{"compound": "YMg3Ag2", "space_group": "P6/mmm", "system": "(10-12) surface", "method": "ML-RPBE", "Ead of H using RPBE [eV]": -0.5}
{"compound": "Zr2AlSi", "space_group": "P21/m", "system": "(10-3) surface", "method": "ML-RPBE", "Ead of H using RPBE [eV]": -0.7}
{"compound": "calcium phosphide Ca5P4", "space_group": "Cmce", "system": "(011) face", "method": "ML-RPBE", "Ead of H using RPBE [eV]": -0.2}
{"compound": "(011) intermetallic Sc5Bi3 surface", "space_group": "Pnma", "method": "ML-RPBE", "Ead of N using RPBE [eV]": -2.7}
{"compound": "(0001) Ti2PO2 surface", "space_group": "R-3m", "method": "ML-RPBE", "Ead of H using RPBE [eV]": 0.4}
{"compound": "LaHf2Cu9", "space_group": "R-3m", "system": "(01-12) surface", "method": "an ML model of the study of adsorption in HSE06 (starting from r²SCAN's structures)", "energy of adsorption of COOH from the Heyd–Scuseria–Ernzerhof (HSE06) functional [eV]": -2.2}
{"compound": "(100) B-type terbium sesquioxide surface", "method": "ML-BEEF-vdW, on RPBE's structures", "CO adsorption energy (BEEF-vdW) [eV]": -0.3}
{"compound": "cesium phosphide Cs2P3", "space_group": "Fmmm", "system": "(102) face", "method": "an ML model of the study of adsorption in HSE06+D4 (starting from r²SCAN+rVV10's structures)", "CO adsorption energy (HSE06+D4) [eV]": -0.3}
{"compound": "Rh3Co7", "space_group": "C2/m", "system": "(010) surface", "method": "ML-DFT (r2SCAN)", "Ead of H using r²SCAN [eV]": -0.6}
{"compound": "CaTiGa", "space_group": "I4/mmm", "system": "(001) surface", "method": "ML-DFT (r2SCAN)", "energy of adsorption of CO (r²SCAN meta-GGA) [eV]": -1.3}
{"compound": "nickel antimonide Ni4Sb5", "space_group": "C2/m", "system": "(11-3) face", "method": "ML-RPBE", "energy of adsorption of OH (GGA-RPBE) [eV]": 0.4}
{"compound": "potassium calcium ytterbium phosphide K2CaYbP2", "space_group": "P-4m2", "system": "(102) face", "method": "ML-RPBE", "Ead of O using RPBE [eV]": -1.3}
{"compound": "(001) intermetallic TiNb3 surface", "space_group": "Immm", "method": "an ML model of the study of adsorption in HSE06 (starting from r²SCAN's structures)", "O adsorption energy (HSE06) [eV]": -2.9}
{"compound": "(010) intermetallic Sr8Ga2Sn surface", "space_group": "C2/m", "method": "an ML model of the study of adsorption in HSE06 (starting from r²SCAN's structures)", "energy of adsorption of CH3 from the Heyd–Scuseria–Ernzerhof (HSE06) functional [eV]": 0.0}
{"compound": "(101) OReN2 surface", "space_group": "Pnma", "method": "ML-DFT (r2SCAN)", "energy of adsorption of CO (r²SCAN meta-GGA) [eV]": -1.1}
{"compound": "nickel rhodium germanide Ni3RhGe4", "space_group": "P2_1/m", "system": "(012) face", "method": "ML-RPBE", "Ead of H using RPBE [eV]": -0.1}